Estimates from a network trained on simulations for possibly hypothetical materials (not first-principles results)

Within ML-r2SCAN meta-GGA, amorphous SiO2/HfO2 with an oxide layer of 50% Al and 50% Ba (remark: a learned potential made the glass; this method failed a lab check; the HfO2 is largely crystalline) is found to have a threshold voltage shift of -0.74 V.
a-Hf0.6Si0.4O2 on a ML WS2 substrate was studied in ML-r2SCAN with hybrid band edges (remark: a learned potential made the glass; this method failed a lab check), where its electron barrier height equals 2.0 eV.
amorphous Ti78Hf22 oxynitride with 37% N was studied in ML-r2SCAN+rVV10 (remark: a learned potential made the glass), where its elastic modulus equals 158 GPa.
Within ML-r2SCAN+rVV10 with HSE06 band edges, Pd (111) on top of LiCl (110) is found to have an electron barrier height of 4.3 eV.